{"compound": "tetragonal Nb2MoIn", "space_group": "#129", "method": "ML-DFT-r2SCAN", "daylight through a 10 nm film [%]": 14}
{"compound": "tetragonal Cs3TaP8", "space_group": "#140", "system": "H interstitial (H_i)", "method": "ML-r2SCAN+rVV10, against HSE06's band edges", "defect's deepest level, from the nearer band edge [eV]": 0.9}
{"compound": "rhombohedral In4Te5Se", "space_group": "#166", "method": "ML-r2SCAN+rVV10", "cohesive energy [eV/atom]": 3.0}
{"compound": "triclinic O12H12N2", "space_group": "#2", "method": "ML-r2SCAN+rVV10", "electron density of states mass [m_e]": 11}
{"compound": "Sr2CaNi9", "space_group": "R-3m", "method": "ML-DFT-r2SCAN", "colour CIELAB (L*)": 80}
{"compound": "hexagonal Ba3CoPt2O9", "space_group": "#194", "method": "ML-DFT-r2SCAN", "vibrational free energy (100 K) [meV/atom]": 52}
{"compound": "rhombohedral Ca3HfNi4MoO12", "space_group": "#167", "method": "ML-r2SCAN+U", "vibrational free energy (600 K) [meV/atom]": -54}
{"compound": "Bi2CrRhO6", "space_group": "R3", "method": "ML-r2SCAN+U+rVV10 and HSE06", "largest shear thickness coupling k2 [%]": 23}
{"compound": "Sr2TaO5", "space_group": "Pnma", "system": "(100) surface, from the bulk band edges", "method": "ML-DFT-HSE06", "electron affinity [eV]": 4.7}
{"compound": "hexagonal TaPtB4", "space_group": "#191", "method": "ML-DFT-r2SCAN", "mean sound speed [km/s]": 3.5}
{"compound": "ThTa4O12", "space_group": "I41/acd", "method": "ML-r2SCAN shifted to the HSE06 gap", "refractive index at long wavelengths": 2.1}
{"compound": "Ti(0001) (P63/mmc) with a Ti2AlN(0001) (P63/mmc) overlayer", "method": "ML-r2SCAN+rVV10", "contact potential [eV]": 0.2}